Values estimated by a neural network (not simulated directly).

ML-r2SCAN+rVV10 gives a Li(110) coating on ruthenium diboride-type OsB2(110) (remark: this method failed a lab check) an interfacial cleavage energy of 2.85 J/m².
ML-r2SCAN+rVV10 predicts that an Au(111) coating on S-terminated 211 MAX-type Ti2SC(0001) (remark: this method failed a lab check) has an interfacial cleavage energy of 1.26 J/m².
ML-r2SCAN+rVV10 predicts that TiN(001) on CeO2(110) (fluorite structure) (remark: this method failed a lab check) has an interfacial cleavage energy of 1.89 J/m².
ML-r2SCAN+rVV10 predicts that a Ni(001) coating on Ga-terminated 211 MAX-type Ti2GaC(0001) (remark: this method failed a lab check) has an interfacial cleavage energy of 4.29 J/m².
ML-r2SCAN+rVV10 predicts that Pt(111) on CeO2(111) (fluorite structure) (remark: this method failed a lab check) has an interfacial cleavage energy of 1.41 J/m².
ML-r2SCAN+rVV10 predicts that a Zn(0001) coating on rock salt-type MgO(110) (remark: this method failed a lab check) has an interfacial cleavage energy of 1.35 J/m².
ML-r2SCAN+rVV10 predicts that a Cu(001) coating on Mn5Si3-type Ti5Si3(10−10) (remark: this method failed a lab check) has an interfacial cleavage energy of 3.50 J/m².
ML-r2SCAN+rVV10 gives a Rh(001) coating on Fe2P-type Pd2Si(10−11) (remark: this method failed a lab check) an interfacial cleavage energy of 3.75 J/m².
ML-r2SCAN+rVV10 predicts that Pd(111) on YVO4(100) (zircon structure) (remark: this method failed a lab check) has an interfacial cleavage energy of 0.87 J/m².
ML-r2SCAN+rVV10 gives Al3Sc(111) on Mg2SiO4(100) (olivine structure) (remark: this method failed a lab check) an interfacial cleavage energy of 0.94 J/m².
ML-r2SCAN+rVV10 gives a Pt(111) coating on Ti-terminated 312 MAX-type Ti3AlC2(0001) (remark: this method failed a lab check) an interfacial cleavage energy of 6.12 J/m².
ML-r2SCAN+rVV10 predicts that an Al(111) coating on bixbyite-type Sc2O3(110) (remark: this method failed a lab check) has an interfacial cleavage energy of 1.09 J/m².